| Compound | Symmetry | Case | Method | Result |
|---|---|---|---|---|
| IrY6O12 | R-3, No. 148 | 300 K | ML-DFT-r2SCAN | isotopically pure lattice thermal conductivity 5.2 W/(m K) |
| CaSiTeO6 | P-6c2, No. 188 | temperature: 300 | ML-DFT-r2SCAN | isotropic average of the lattice thermal conductivity tensor at 300 K without isotopic disorder (phonon Boltzmann equation, r2SCAN meta-GGA) 16.1 W/(m K) |
| LaCsSe2 | R-3m, No. 166 | - | ML-DFT-r2SCAN | isotropic average of the lattice thermal conductivity tensor at 300 K without isotopic disorder (phonon Boltzmann equation, r2SCAN meta-GGA) 2.38 W/(m K) |
| MoScBa3O6 | R-3c, No. 167 | 300 K | ML-DFT-r2SCAN | isotopically pure lattice thermal conductivity 5.6 W/(m K) |
| Al7In24ScN32 | P1, No. 1 | temperature: 300 | ML-DFT-r2SCAN | isotropic average of the lattice thermal conductivity tensor at 300 K without isotopic disorder (phonon Boltzmann equation, r2SCAN meta-GGA) 38 W/(m K) |
| ZrHfO4 | Pmma, No. 51 | temperature: 300 | ML-DFT-r2SCAN | isotropic average of the lattice thermal conductivity tensor at 300 K without isotopic disorder (phonon Boltzmann equation, r2SCAN meta-GGA) 13.4 W/(m K) |
| FeAsSe | P21/c, No. 14 | 300 K | ML-DFT-r2SCAN | isotopically pure lattice thermal conductivity 26.3 W/(m K) |
| Al25Cu5TeS39 | P1, No. 1 | - | ML-DFT-r2SCAN | isotropic average of the lattice thermal conductivity tensor at 300 K without isotopic disorder (phonon Boltzmann equation, r2SCAN meta-GGA) 5.0 W/(m K) |
| AgYSrTe3 | P21/m, No. 11 | 300 K | ML-r2SCAN+rVV10 | isotopically pure lattice thermal conductivity 1.23 W/(m K) |
| CdNa2Ge2S6 | Cc, No. 9 | temperature: 300 | ML-r2SCAN+rVV10 | isotropic average of the lattice thermal conductivity tensor at 300 K without isotopic disorder (phonon Boltzmann equation, r2SCAN meta-GGA) 0.64 W/(m K) |
| Ta2Sr4O9 | P-3c1, No. 165 | 300 K | ML-DFT-r2SCAN | isotopically pure lattice thermal conductivity 2.01 W/(m K) |
| RuTeSe | P21/c, No. 14 | - | ML-r2SCAN+rVV10 | isotropic average of the lattice thermal conductivity tensor at 300 K without isotopic disorder (phonon Boltzmann equation, r2SCAN meta-GGA) 21.1 W/(m K) |
| AlBa3AsS7 | Pnma, No. 62 | 300 K | ML-r2SCAN+rVV10 | isotopically pure lattice thermal conductivity 0.68 W/(m K) |
| Y3AsO7 | P-1 | at 300 K | ML-DFT-r2SCAN | isotopically pure lattice thermal conductivity 3.9 W/(m K) |
| MgLa2GeO6 | R-3, No. 148 | - | ML-r2SCAN+rVV10 | isotropic average of the lattice thermal conductivity tensor at 300 K without isotopic disorder (phonon Boltzmann equation, r2SCAN meta-GGA) 3.4 W/(m K) |
| BeCdAgBS4 | I-4, No. 82 | 300 K | ML-r2SCAN+rVV10 | isotopically pure lattice thermal conductivity 3.4 W/(m K) |
| Sn2CuMgBa2O8 | P-421m, No. 113 | 300 K | ML-r2SCAN+U | isotopically pure lattice thermal conductivity 2.68 W/(m K) |
| MgRbBr3 | P63/mmc, No. 194 | 300 K | ML-r2SCAN+rVV10 | isotopically pure lattice thermal conductivity 0.80 W/(m K) |
| BeGeAsP | I212121, No. 24 | 300 K | ML-DFT-r2SCAN | isotopically pure lattice thermal conductivity 52 W/(m K) |
| Cr2ScK3S6 | C2/m, No. 12 | 300 K | ML-DFT-r2SCAN | isotopically pure lattice thermal conductivity 5.0 W/(m K) |
| CdBe3Te4 | P-43m | at 300 K | ML-DFT-r2SCAN | isotopically pure lattice thermal conductivity 12.4 W/(m K) |
| MgGeWO6 | P-31c, No. 163 | 300 K | ML-DFT-r2SCAN | isotopically pure lattice thermal conductivity 6.0 W/(m K) |
| ZnHg2S3 | Imm2, No. 44 | 300 K | ML-DFT-r2SCAN | isotopically pure lattice thermal conductivity 0.95 W/(m K) |
| LiInP2 | P-421m | temperature: 300 | ML-DFT-r2SCAN | isotropic average of the lattice thermal conductivity tensor at 300 K without isotopic disorder (phonon Boltzmann equation, r2SCAN meta-GGA) 4.5 W/(m K) |